Machine-learning estimates, not calculations

1. film of tetragonal NbP (101) on WC-type ZrTe (10-11): ML-predicted r²SCAN+rVV10 work of separation per unit area 3.1 J m⁻²
2. Ce (001)/Ta2O5 (110) interface: ML-predicted r²SCAN+rVV10 (remark: this method failed a lab check: a work of adhesion's change between two substrates) interface separation energy 2.3 J m⁻²
3. film of B2 PrMg (110) on η′-Cu6Sn5 (110): ML-predicted r²SCAN+rVV10 work of separation per unit area 2.2 J m⁻²
4. film of cubic SrS (100) on cubic BaF2 (110): ML-predicted r²SCAN+rVV10 work of separation per unit area 0.8 J m⁻²
5. film of cubic NiAl (110) on hcp Er (10-11): ML-predicted r²SCAN+rVV10 work of separation per unit area 2.9 J m⁻²
6. film of Td-WTe2 (001) on monoclinic PrCuS2 (001): ML-predicted r²SCAN+rVV10 (remark: this method failed a lab check: work of separation) work of separation per unit area 0.4 J m⁻²
7. film of cubic YH2 (110) on cubic LaRu2 (110): ML-predicted r²SCAN+rVV10 work of separation per unit area 2.6 J m⁻²
8. Fd-3m HfMo2(100) on Pm-3m Ba3SnO(100): ML-predicted r²SCAN+rVV10 work of separation per unit area 2.5 J m⁻²
9. film of hexagonal NbB2 (10-11) on cubic SnF3 (110): ML-predicted r²SCAN+rVV10 (remark: this method failed a lab check: work of separation) work of separation per unit area 1.2 J m⁻²
10. film of fcc Al (110) on orthorhombic Sc2Te3 (001): ML-predicted r²SCAN+rVV10 (remark: this method failed a lab check: work of separation) work of separation per unit area 0.7 J m⁻²
11. P63/mmc CaIn2P2(0001) on R-3m NaInSe2(10-11): ML-predicted r²SCAN+rVV10 work of separation per unit area 1.1 J m⁻²
12. film of hexagonal C (0001) on cubic Fe (110): ML-predicted r²SCAN+rVV10 work of separation per unit area 0.8 J m⁻²